# A fitted model's guesses for materials that may not exist (not simulated directly)

At the ML-r2SCAN level, MgZnO2 (Cccm) shows a F_vib(100 K) of 62.5 meV per atom. At the ML-r2SCAN level, Cs2SiF6 (Fm-3m) shows a F_vib(100 K) of 49.7 meV per atom. At the ML-r2SCAN+U level, Ce7PrBr12O4 (C2/m) shows a F_vib(100 K) of 19.8 meV per atom. At the ML-r2SCAN+rVV10 level, ZnSiP2 (I-42d) shows a F_vib(100 K) of 51.8 meV per atom.